# ML estimates for real and hypothetical materials (not calculations)

We ran ML-r2SCAN+rVV10 on amorphous In67Ga16Sn11Zn6 oxide (remark: a learned potential made the glass) and found that its mass density ρ_m is 6.6 g cm⁻³.